Estimates, from a fitted model

# ML-estimated unit-cell parameter a [nm]; ML-estimated coefficient of thermal conductivity [W/(m K)]; ML-estimated α_L [10⁻⁶/K]; ML-estimated formation enthalpy [eV/atom]; ML-estimated bulk modulus [GPa]
Sr3AsSe4Br (P63mc), 0.93, 0.70, 18.8, -1.67, 35.2
Ca3Cu0.26Sn0.74N0.86 (Pm-3m), 0.519, 1.46, 14.7, -0.93, 59
CeP2Ru2 (I4/mmm), 0.397, 10.2, 12.3, -1.08, 115
Eu3Ga2P6 (Im-3m), 0.73, 2.35, 11.6, -0.97, 60
BiI4AlSe (I-4), 0.91, 0.410, 22.7, -0.62, 13.9
TlTmS2 (R-3m), 0.393, 1.36, 15.4, -1.66, 50
NdSnPd2 (Fm-3m), 0.66, 9.9, 15.4, -0.90, 102
BaPPt2.4Cu0.6 (P4/nmm), 0.513, 12.2, 11.2, -0.82, 104
Cu1.692Ag0.108S (R-3m), 0.533, 0.86, 14.8, -0.26, 80
NaLi5S3 (P4/nbm), 0.559, 5.4, 27.7, -1.47, 38.0
LaNiSeO (P4/nmm), 0.398, 2.57, 14.9, -2.12, 84
Ho4CoGa12 (Im-3m), 0.83, 23.4, 16.6, -0.55, 89
LiAsCl6 (R-3), 0.67, 1.38, 32.7, -0.96, 14.6
filled skutterudite BaRu4P12, 0.81, 7.9, 7.9, -0.65, 166
Hg12AsBrCl2O6 (P3), 1.19, 0.55, 24.5, -0.54, 44.9
NbO12Pb3Sr4 (R-3m), 0.526, 1.41, 10.8, -2.30, 124
IrSn0.28Se1.72 (Pa-3), 0.74, 4.09, 8.2, -0.45, 143
LaZn20Fe2 (Fd-3m), 1.22, 18.2, 18.8, -0.14, 95
HoAgSn3 (I4/mmm), 0.503, 17.0, 15.6, -0.42, 66
Na6SCl4 (P4/mnc), 0.76, 2.04, 35.3, -1.83, 25.4
NaNbSO6 (R3c), 0.69, 2.12, 15.9, -2.17, 39.4
BaNiSe2 (P4/nmm), 0.498, 1.21, 17.4, -1.25, 41.4
LiMn1.25Cr0.75O4 (Fd-3m), 0.87, 3.61, 12.5, -2.17, 115
KNi2Ga9 (P6/mmm), 0.76, 37.7, 17.1, -0.27, 70
KCa0.97Tm0.03Cl1.8F1.2 (Pm-3m), 0.466, 2.14, 24.0, -3.06, 34.2
EuPdRh (P-62m), 0.66, 15.2, 12.7, -0.64, 117
Cs3Fe2Ag3F12 (Ia-3d), 1.04, 0.83, 17.8, -2.34, 45.3
Tl2SBr6 (P4/mnc), 0.84, 0.52, 34.8, -0.50, 18.7
TbSi6Sn6 (P6/mmm), 0.615, 18.1, 10.7, -0.09, 70
La6Ge2FeS14 (P63), 1.08, 1.22, 10.4, -1.85, 61
KHf2SiH4O9 (P42/mcm), 0.77, 1.65, 12.7, -2.58, 59
Mo2Ta6O19 (P63/mcm), 0.606, 2.84, 3.2, -2.78, 170